Sc3AsSe6 (C2221) / ML-r2SCAN+rVV10 shifted to the HSE06 gap / Δn (long-wavelength limit) 0.264
monoclinic C6H4NaS2 (No. 4) / ML-r2SCAN+rVV10 shifted to the HSE06 gap / Δn (long-wavelength limit) 0.36
triclinic C13H13FO4S (No. 2) / ML-r2SCAN+rVV10 shifted to the HSE06 gap / Δn (long-wavelength limit) 0.28
tetragonal CrTmO4 (No. 98) / ML-r2SCAN+U shifted to the HSE06 gap / Δn (long-wavelength limit) 0.183